Read every value below as a machine-learned estimate of what the stated method would give, not as a calculation or measurement. Some random noise has been added.

If you need the bulk-to-interface segregation energy for Ga on a host lattice site sitting between the YNi (relaxed from COD 2106095) film and the Ge(110) surface (remark: an idealized interface), ML-predicted r2SCAN gives -0.3 eV.
For the TiAl2/Si(110) interface with a single Sn atom replacing Si (remark: an idealized interface), the segregation energy expected from ML-predicted r2SCAN is -0.25 eV.
As for Ca5Ge3 on Si(001) with Te occupying one Si site at the interface (remark: an idealized interface), the best-site segregation energy with ML-predicted r2SCAN comes out at -2.1 eV.
If ML-predicted r2SCAN is used for an interstitial Ru atom at the Au/SiGe(110) interface (remark: an idealized interface), the resulting segregation energy per atom (most stable interface position minus a position inside the semiconductor) is about -1.2 eV.
With ML-predicted r2SCAN, the interfacial segregation energy (energy at the preferred interface site, taking the semiconductor interior as zero) for a substitutional Sb atom at the interface that Si(001) forms with amorphous Hf0.6Mg0.4O1.6 (remark: an idealized interface; a learned potential made the glass) is -0.51 eV.
ML-predicted r2SCAN interfacial segregation energy (energy at the preferred interface site, taking the semiconductor interior as zero) for an interstitial Pt atom at the junction of amorphous Lu0.8Ti0.2O1.6 and Si(001) (remark: an idealized interface; a learned potential made the glass): 0.0 eV.
For the Zr interstitial at the interface of ErAu on SiGe(110) (remark: an idealized interface), the interface segregation energy at the ML-predicted r2SCAN level of theory is about -2.4 eV.
Density functional theory with ML-predicted r2SCAN puts the best-site segregation energy (interface minus semiconductor interior) for interstitial Cl at the Si(001) face beneath a layer of ScPd2Ga (remark: an idealized interface) at -3.01 eV.
The ML-predicted r2SCAN data give the segregation energy (best interface site versus semiconductor bulk, negative values favour pile-up) for an interface between Zr2Si (relaxed from COD 2310931) and Ge(111) containing a single Ta interstitial (remark: an idealized interface) as -3.2 eV.
Our ML-predicted r2SCAN estimate of the energy of segregation (dopant at the optimal interface site minus dopant in the semiconductor) for C on a host lattice site at the Si(110) face beneath a layer of Pd (fcc) (remark: an idealized interface) is about -0.85 eV.
When P on the Ge sublattice at the Ge(001) face beneath a layer of GdSi (remark: an idealized interface) is treated with ML-predicted r2SCAN, the segregation energy (final minus initial energy as the dopant leaves the semiconductor interior for the best interface site) is -2.9 eV.
Q: What is the ML-predicted r2SCAN solute segregation energy (energy with the dopant at its preferred interface site less that with it in the semiconductor) for a single Na interstitial at the buried interface of W (bcc)-covered Si(110) (remark: an idealized interface)? A: about -1.7 eV.
The ML-predicted r2SCAN data give the energy of segregation (dopant at the optimal interface site minus dopant in the semiconductor) for the Sb-on-Si substitution at the interface between Ta (bcc) and Si(110) (remark: an idealized interface) as -0.51 eV.
The segregation energy per atom (most stable interface position minus a position inside the semiconductor) obtained with ML-predicted r2SCAN for the ScCu/Si(001) heterointerface hosting an interstitial Zn atom (remark: an idealized interface) is -1.97 eV.
